Predictions of a model fitted to DFT for known or invented materials:

[ML-r2SCAN+U] BaNiO6PrTl (P1, triclinic), at a temperature of 300 K: v_median of heat-carrying phonons = 2.46 km/s
[ML-r2SCAN] Sc2Ir5B2P (P4/mbm): intensity reflection coefficient at 633 nm = 47.6 %